Surrogate-model predictions

Compound; Theory; Remark; Result
film of Ir(111) on Ag2BaGeS4(110); estimated r2SCAN+rVV10; this method failed a lab check: work of separation; work per unit area to separate the interface into two free surfaces 1.69 J/m^2
I41md NbP(103) on Cmc21 Rb2Se3(110); estimated r2SCAN+rVV10; this method failed a lab check: work of separation; work per unit area to separate the interface into two free surfaces 0.8 J/m^2
I-42m Cu2CdSiTe4(001) on Fdd2 Ba3P4(100); estimated r2SCAN+rVV10; -; work per unit area to separate the interface into two free surfaces 0.69 J/m^2
La(111) in contact with PtSi(011) (MnP structure); estimated r2SCAN+rVV10; this method has passed no lab check, and failed one on pairs that react; reversible work per unit area to separate the interface into two free surfaces 3.15 J/m^2
F-43m CdS(100) on P4/nmm AcOBr(001); estimated r2SCAN+rVV10; -; work per unit area to separate the interface into two free surfaces 0.59 J/m^2
film of NiSi2(110) on YH2(111); estimated r2SCAN+rVV10; -; work per unit area to separate the interface into two free surfaces 1.85 J/m^2
Cu3Au(111) in contact with Y-ended YB2(0001) (aluminium diboride structure); estimated r2SCAN+rVV10; this method has passed no lab check, and failed one on pairs that react; reversible work per unit area to separate the interface into two free surfaces 2.93 J/m^2
C2/m MgV2O6(10-1) on P63/mmc SrAgP(10-10); estimated r2SCAN+rVV10; -; work per unit area to separate the interface into two free surfaces 0.54 J/m^2
film of SrS2(112) on SnF3(100); estimated r2SCAN+rVV10; -; work per unit area to separate the interface into two free surfaces 0.75 J/m^2
film of TbMg(100) on Fe2O3(10-11); estimated r2SCAN+rVV10; this method failed a lab check: work of separation; work per unit area to separate the interface into two free surfaces 4.03 J/m^2
film of SrRuO3(100) on TaN(10-10) [P-62m]; estimated r2SCAN+rVV10; -; work per unit area to separate the interface into two free surfaces 3.09 J/m^2
Ce(111) in contact with Si-ended La2SiO5(010) (X1 oxyorthosilicate structure); estimated r2SCAN+rVV10; this method failed a lab check: a work of adhesion's change between two substrates; reversible work per unit area to separate the interface into two free surfaces 1.28 J/m^2
Pt(001) on MgAl2O4(001) (spinel structure); estimated r2SCAN+rVV10; this method failed a lab check: a work of adhesion's change between two substrates; reversible work per unit area to separate the interface into two free surfaces 1.13 J/m^2
film of HfTe2(0001) on PdSi(101); estimated r2SCAN+rVV10; -; work per unit area to separate the interface into two free surfaces 0.77 J/m^2
film of Al(100) on LaAsTe(001); estimated r2SCAN+rVV10; this method failed a lab check: work of separation; work per unit area to separate the interface into two free surfaces 0.89 J/m^2
film of B(10-11) on Ge2Sb2Te5(0001); estimated r2SCAN+rVV10; -; work per unit area to separate the interface into two free surfaces 1.74 J/m^2
film of Nd(0001) on Fe3Al2Si3(001); estimated r2SCAN+rVV10; this method failed a lab check: work of separation; work per unit area to separate the interface into two free surfaces 2.99 J/m^2
film of KNO3(11-20) on Sr2Si(010); estimated r2SCAN+rVV10; -; work per unit area to separate the interface into two free surfaces 0.91 J/m^2
P21/m Ta2Se3(10-1) on P6/mmm SrAg5(11-21); estimated r2SCAN+rVV10; -; work per unit area to separate the interface into two free surfaces 0.97 J/m^2
film of CoSi2(111) on LaCd(110); estimated r2SCAN+rVV10; -; work per unit area to separate the interface into two free surfaces 2.71 J/m^2
Fm-3m Co2MnGa(100) on Fm-3m SrF2(110); estimated r2SCAN+rVV10; this method failed a lab check: work of separation; work per unit area to separate the interface into two free surfaces 0.83 J/m^2
film of PbI2(0001) on Li3Sb(111); estimated r2SCAN+rVV10; -; work per unit area to separate the interface into two free surfaces 0.32 J/m^2
film of HfMo2(110) on ScB12(110); estimated r2SCAN+rVV10; -; work per unit area to separate the interface into two free surfaces 6.41 J/m^2
film of tetragonal YSi2(001) on CuAl2(101); estimated r2SCAN+rVV10; -; work per unit area to separate the interface into two free surfaces 2.34 J/m^2
film of Ti(10-11) on PrMg(100); estimated r2SCAN+rVV10; -; work per unit area to separate the interface into two free surfaces 2.58 J/m^2
I4/mmm MoSi2(110) on C2/m TiO(20-1); estimated r2SCAN+rVV10; -; work per unit area to separate the interface into two free surfaces 2.66 J/m^2
film of DyH2(111) on Ir(111); estimated r2SCAN+rVV10; -; work per unit area to separate the interface into two free surfaces 3.57 J/m^2
P-3m1 NiTe2(0001) on R-3m Sb(0001); estimated r2SCAN+rVV10; -; work per unit area to separate the interface into two free surfaces 0.37 J/m^2
film of NbSb2(20-1) on ZrW2(110); estimated r2SCAN+rVV10; -; work per unit area to separate the interface into two free surfaces 3.33 J/m^2
Pm-3n W(110) on P-4m2 InGaSb2(112) [zincblende (110)]; estimated r2SCAN+rVV10; this method failed a lab check: work of separation; work per unit area to separate the interface into two free surfaces 2.65 J/m^2
film of Ti5Al2C3(0001) on cubic GaN(111)A; estimated r2SCAN+rVV10; this method failed a lab check: work of separation; work per unit area to separate the interface into two free surfaces 5.1 J/m^2
film of Ba3SnO(100) on Ca(110); estimated r2SCAN+rVV10; -; work per unit area to separate the interface into two free surfaces 1.19 J/m^2